Surrogate-model predictions

Q: What does estimated r2SCAN+rVV10 give for rock-salt NbN(100) on a W2C(111) substrate?
A: The work of separation is 3.4 J/m².

Task: estimate the estimated r2SCAN+rVV10 result for HfSi(210) on a Ti2AlN(0001) substrate.
Answer: work of separation 3.9 J/m²

Q: What does estimated r2SCAN+rVV10 give for Co2MnGe(111) on a PbI2(0001) substrate (remark: this method failed a lab check: work of separation)?
A: The work of separation is 0.6 J/m².

Task: estimate the estimated r2SCAN+rVV10 result for Na(111) on a Mg2GeO4(111) substrate (remark: this method failed a lab check: work of separation).
Answer: work of separation 2.1 J/m²